These calculated values have been blurred a little, so none is exact

| Compound | Space group | Case | Functional | Remark | Result |
|---|---|---|---|---|---|
| β-Ga2O3 | C2/m | complex of Cl on the O site and a Mg_Ga substitution | approximate HSE06 | - | E_B (neutral) 3.99 eV |
| tetragonal SrTiO3 | - | W interstitial in charge state +6 | approximate r2SCAN | In r2SCAN a form with the displaced host atom further from the guest, or the host further rearranged, lies up to 0.1 eV below the lowest compact form | migration barrier (in all three dimensions) 3.87 eV |
| monoclinic ZrO2 | - | Cl occupying one O site with La on the Zr sublattice as its nearest neighbour | approximate HSE06 | - | transition level above valence band (+2/0) 1 eV |
| zinc-blende GaP | F-43m | Zn-on-Ga substitution as a nearest neighbour of Cd substituting for Ga | approximate HSE06 | - | binding energy of the neutral pair 0.43 eV |
| wurtzite GaN | - | substitutional Zn on the Ga site directly beside F on the N sublattice | approximate HSE06 | - | binding energy (Fermi level at mid-gap) 1.6 eV |
| wurtzite BeO | P63mc | F_O-F_O pair | approximate HSE06 | - | binding energy of the pair in charge state -2 0.7 eV |
| diamond-cubic Ge | - | nearest-neighbor pair of S replacing a Ge atom and P substituting for Ge | approximate HSE06 | - | neutral-state association energy 0.95 eV |
| SiC | P63mc | N on C moving with a neighbouring V_C with charge +2, 4H, unpaired electrons: 1 | approximate r2SCAN | - | migration energy (within the (0 0 1) plane) 4.46 eV |
| monoclinic HfO2 | P21/c | first-neighbour pair formed by S substituting for O and the N interstitial | approximate HSE06 | S_O–N_i(+5) can rearrange into a lower defect; S_O–N_i(+5) may not be converged; S_O–N_i can rearrange into a lower defect; N_i can rearrange into a lower defect; a level of S_O–N_i may be missing | reaction energy gain for S_O(+2) + N_i(+3) → S_O–N_i(+5) -0.05 eV |
| BN | F-43m | Be on B's site next to Be on B's site | approximate HSE06 | - | -1/-2 level below the conduction band minimum 4.72 eV |
| diamond cubic Si | Fd-3m | Sn replacing a Si atom paired with substitutional Zn on the Si sublattice | approximate HSE06 | - | transition level above valence band (-1/-2) 0.74 eV |
| bulk 2H-WSe2 | - | nearest-neighbour configuration of H at an interstitial site and O occupying one Se site | approximate HSE06 | - | E_B (neutral) -0.04 eV |